Predictions of a model fitted to DFT for possibly hypothetical materials

Task: estimate the ML-RPBE result for the (01-12) surface of PbZrMoO6 [R3m].
Answer: H adsorption energy (RPBE) -0.21 eV

Task: estimate the ML-r2SCAN result for Ti₁₂Ga₃P [Pmmm, orthorhombic].
Answer: formation enthalpy -0.43 eV per atom

Q: What does ML-HSE06 give for MnMoO₄ [Cm, monoclinic]?
A: The estimated VBM–CBM gap is 2.72 eV.

Task: estimate the ML-r2SCAN result for CaGa₃Ge₂Ru₉Pt₃ [P6/mmm, hexagonal].
Answer: formation enthalpy -0.21 eV per atom

Q: What does ML-r2SCAN with HSE06's shift give for a-TaSiHfOx (Ta:Si:Hf = 56:22:22) (remark: a learned potential made the glass; this method failed a lab check)?
A: The estimated Tauc gap is 4.92 eV.

Q: What does ML-r2SCAN+U and HSE06 give for Rb₃Fe(PO₄)₂ [C2/c, monoclinic]?
A: The εs is 8.7.

Q: What does ML-r2SCAN give for TiNbB2 [Pmc21]?
A: The shear elastic modulus is 203 GPa.

Task: estimate the ML-r2SCAN+rVV10 with HSE06 band edges result for the point defect V_Ag in Ag₃SbO₄ [Pmn2₁, orthorhombic] (remark: further charges may be stable).
Answer: (0/-) level relative to the valence band maximum 0.47 eV

Task: estimate the ML-r2SCAN+rVV10 result for a-BLaSiOx (B:La:Si = 73:23:4) (remark: a learned potential made the glass).
Answer: mass density ρm 3.51 g/cm³

Q: What does ML-r2SCAN give for HfZn₄Pd₇ [Pmma, orthorhombic]?
A: The electron-phonon resistivity at 300 K is 15.4 uOhm cm.

Task: estimate the ML-r2SCAN with HSE06 band edges result for the point defect N_Ga in GaN [P6₃mc, hexagonal] (in the growth environment that most promotes this defect) (remark: further charges may be stable).
Answer: defect formation energy at mid-gap 8.42 eV

Task: estimate the ML-r2SCAN+rVV10 result for single-layer GaTe supported on Sn (101).
Answer: unrelaxed work of separation W_sep 0.30 J/m²

Q: What does ML-HSE06 give for a-Ge–Sb–Te–Se (4 at.% Ge, 27 at.% Sb, 26 at.% Te and 43 at.% Se) (remark: a learned potential made the glass)?
A: The estimated bandgap without tail states is 1.48 eV.

Q: What does ML-r2SCAN give for RbSbF₄ (010) [Ama2, orthorhombic]?
A: The valence band maximum below the vacuum level is 6.64 eV.

Task: estimate the ML-HSE06 + SOC result for the junction between Sn₀.₀₉₃₇₅Ge₀.₉₀₆₂₅ and Ge₀.₇₅Si₀.₂₅ on GaAs(001) (remark: this method failed a lab check).
Answer: barrier height for holes going from Ge₀.₉₀₆₂₅Sn₀.₀₉₃₇₅ to Si₀.₂₅Ge₀.₇₅ 0.40 eV

Q: What does ML-r2SCAN give for Tm₅V₂ [P3, trigonal]?
A: The plasma frequency is 1.12 eV.